# Properties predicted by machine learning (not simulated directly)

1. NaMg(CN)₃ (R3̄): ML-r²SCAN DOS effective mass m_d* of the conduction band 6.1 m_0
2. Ti₄Ta₅Nb₄ (C2/m): ML-r²SCAN unscreened free-electron (Drude) plasma energy 4.35 eV
3. Cu₃Au₄Ga₂ (C2/m): ML-r²SCAN optical reflectivity R at 650 nm 77.2 %
4. Heusler Co₂HfAl: ML-r²SCAN magnetisation μ_0M 0.000 T
5. Y₂InCu (Cmmm): ML-r²SCAN interband ε_2 averaged over 800–2500 nm 25.0
6. ScIn₃ (I4/mmm): ML-r²SCAN α_s (opaque sample) 31.5 %
7. Sr₂CuTe₃ (P1): ML-r²SCAN net spin moment 0.000 μB per atom
8. FrK(BH₄)₂ (R3̄m): ML-r²SCAN in-plane (ab) electron effective mass 0.62 m_0
9. La4Al12RhAu3 (Fm-3m): ML-r²SCAN lowest-energy plasmon 13.6 eV
10. Pb₂B₂O₅ (P1): ML-r²SCAN ε_0 − ε_∞ 10.7
11. Ca₂SrAg₃Al₄ (P4̄m2): ML-r²SCAN wavelength at the reflectance minimum 464 nm
12. AgPS (Pnma), Niᵢ: ML-r²SCAN, against HSE06's band edges depth ΔE of the deepest defect level from the closer of E_c and E_v 0.272 eV
13. RbY₆Mg₃ScSn₂F₃₂ (P1̄): ML-r²SCAN shifted to the HSE06 gap predicted absorption onset energy minus bandgap 0.060 eV
14. Ba₂NiBi (Amm2): ML-r²SCAN+rVV10 ε_2^inter(2 eV) 12.3
15. MgNi₆Ga₅ (Cmmm): ML-r²SCAN imaginary part of the relative permittivity at 633 nm 9.6
16. BiY2S3 (P-3m1): ML-r²SCAN electronic density of states at the Fermi level N(E_F) 0.159 per eV per atom
17. TaCo6P4 (P-6m2): ML-r²SCAN mean-field ordering temperature 252 K
18. KNa₂Cd₂F₇ (I4/mmm): ML-r²SCAN shifted to the HSE06 gap static index of refraction (electronic only) 1.444
19. Sr₃Zn₅La₂O₁₁ (P2₁/m): ML-r²SCAN shifted to the HSE06 gap linear absorption coefficient (direct transitions, 589 nm) 0.0 per μm
20. La₂NiRh₃V₄ (P4̄m2): ML-r²SCAN minimum plasma energy ħω_p 1.63 eV
21. Eu2SiO4 (P21/m): ML-r²SCAN shifted to the HSE06 gap long-wavelength refractive-index anisotropy 0.048
22. Ni₄Pt₃ (R3): ML-r²SCAN magnetic energy difference ΔE = E_other − E_FM (lowest-energy other order) 34 meV per magnetic atom
23. RaCaTa4O8 (Pbcm): ML-r²SCAN hole density-of-states effective mass 1.38 m_0
24. ErSCl (Pmmn), at 300 K: ML-r²SCAN+rVV10 lattice thermal conductivity along [001] 0.95 W/m·K
25. La₂BiCoO₆ (I4/mmm): ML-r²SCAN+U ab-plane hole mass 1.10 m_0
26. Sr₄Li₉Zn₃Ni₂Ag₂ (P3m1): ML-r²SCAN ε_2^inter(5 eV) 2.04
27. Rh₄Zn (I4/m): ML-r²SCAN elastic stiffness C66 134.2 GPa
28. Cd₆Mg₃F₁₄ (P3): ML-r²SCAN bulk modulus (K) 71 GPa
29. Al3Zn3Ir2As (P-62m): ML-r²SCAN electronic density of states at the Fermi level N(E_F) 0.247 per eV per atom
30. K₂RbGa₃H₃Br₃ (P1̄): ML-r²SCAN + SOC valence-band linear Rashba/Dresselhaus spin-splitting coefficient 0.0000 eV Å
31. Zr3Fe2Ga4 (C2/m): ML-r²SCAN ρλ along the worst axis 47.0 ×10⁻¹⁶ Ω m²
32. Y₂TiO₅ (I2₁2₁2₁): ML-r²SCAN I_IR of the strongest band 1358 km/mol